| formula | symmetry | theory | vibrational free energy at 50 K [meV atom⁻¹] |
|---|---|---|---|
| Sc5Mg3N8 | R-3m | ML-r²SCAN | 68.4 |
| Ca3Fe2Zr2SiO12 | I41/acd | ML-r2SCAN+U | 69.7 |
| BaSr3Te4 | P4/mmm | ML-r2SCAN+rVV10 | 15.7 |
| BaIn4As6P2Au2 | I-4m2 | ML-r2SCAN+rVV10 | 26.2 |
| Ca2MoFeO5 | Pnma | ML-r2SCAN+U | 59.5 |
| monoclinic double perovskite Sr2InNbO6 | - | ML-r²SCAN | 56.7 |
| K3TaPoSe3 | P213 | ML-r2SCAN+rVV10 | 19.4 |
| Y2MnS4(AsS4) | C2 | ML-r2SCAN+U | 38.7 |
| Fr2UI6 | P-3m1 | ML-r2SCAN+U | 9.0 |
| Mg3(BiO3)F3 | P63/m | ML-r²SCAN | 60.8 |
| CdIn2Se4 | I-4 | ML-r2SCAN+rVV10 | 23.2 |
| Sr2ZnSbAs | Cmc21 | ML-r2SCAN+rVV10 | 21.0 |
| AgBiCr2O8 | I-4 | ML-r²SCAN | 65.9 |
| Ba2ClF3 | P213 | ML-r²SCAN | 30.5 |
| MgFe2GeN4 | I-42m | ML-r²SCAN | 75.7 |
| FrCoF3 | C2/m | ML-r2SCAN+U | 36.6 |
| RbLaSiTe4 | P21 | ML-r2SCAN+rVV10 | 19.9 |
| Er2FeAu5F25 | I4/mmm | ML-r2SCAN+rVV10 | 50.3 |
| BaSrMgSbP | Cmc21 | ML-r2SCAN+rVV10 | 26.2 |
| NbGa | Cmcm | ML-r²SCAN | 34.3 |
| BaSiO4 | P21/c | ML-r2SCAN+U | 77.9 |
| VPdAu | Pmmn | ML-r²SCAN | 26.0 |
| ErAuSn | F-43m | ML-r²SCAN | 19.4 |
| GaF3 | Cmcm | ML-r²SCAN | 58.4 |